Values estimated by a neural network for real and hypothetical materials:

[ML-r²SCAN+rVV10 with HSE06 band edges] Na3Y4SnSe2S8 (R3m), phosphorus replacing sulfur, in the growth regime where the defect forms most readily (remark: further charges may be stable): formation energy with Fermi level in mid gap = 1.96 eV
[an ML model of a dielectric-dependent hybrid with spin–orbit coupling] PbTi0.75Zr0.25O3/Sr0.5Ba0.5TiO3 heterojunction on a (001) KTa0.5Nb0.5O3 substrate (remark: this method failed a lab check): electron barrier from the first layer into the second = 0.09 eV
[an ML model of a learned potential] amorphous Ga12Si5Se67S16: density = 3.77 g/cm³
[ML-r²SCAN+U] BiGaO3 (bismuth gallium oxide) (Cc), (010) facet: ionization energy = 6.45 eV
[ML-r2SCAN] Ca-Fe-Al compound CaFe2Al (Pmma), (001) facet: adsorption energy of F by r2SCAN = -2.62 eV
[ML-HSE06] RbLi6Lu2BiMo3O18(010) (P-1), from the bulk band edges: ionization energy = 7.01 eV
[ML-HSE06] BaCdO2 (barium cadmium oxide) (P3221), (21-30) facet, from the bulk band edges: ionization energy = 5.13 eV
[ML-r2SCAN] Sc-Ga-Sn compound ScGa2Sn (Fm-3m), (100) facet: work function = 4.18 eV
[ML-r²SCAN+rVV10] Sb4TeS3O8F4 (P-1): electron effective mass = 2.00 electron masses
[ML-r2SCAN] Ti3TaB4 (titanium tantalum boride) (Pm-3m): phonon-limited resistivity at 300 K = 13.2 μΩ cm
[ML-r²SCAN+rVV10] KHg3As (potassium mercury arsenide) (Cmcm), (112) facet: work function = 3.77 eV
[ML-r²SCAN with hybrid band edges] a-Al0.8Ge0.2O1.16N0.29/GaN gate stack (remark: a learned potential made the glass; this method failed a lab check): electron barrier = 1.79 eV
[ML-r²SCAN, without spin-orbit coupling, averaged at 300 K] BaCa3ZnSi2S9 (P63): mean hole mass = 2.25 mₑ
[ML-HSE06] amorphous (SiO2)0.503(TiO2)0.45(Sc2O3)0.047 (remark: a learned potential made the glass): estimated gap with tail states = 4.44 eV
[ML-r2SCAN] Tl3Mg2BaF9 (P-3m1): electron effective mass = 0.58 electron masses
[ML-r²SCANh] Mg(IO3)2 (P21): electronic permittivity = 3.31